Surrogate-model predictions

formula	space group	system	functional	result
cubic boron arsenide	-	substitutional beryllium impurity at the boron site adjacent to an oxygen interstitial (Be_B–O_i)	estimated HSE06	binding energy (positive if they attract) (Fermi level at the valence band's top) 0.31 eV
3C-silicon carbide	F-43m, No. 216	substitutional aluminum impurity at the silicon site adjacent to a substitutional phosphorus impurity at the carbon site (AlSi–PC)	ML-predicted HSE06	binding energy (positive if they attract) (Al_Si(-1) + P_C(+1) → Al_Si–P_C(0)) 0.52 eV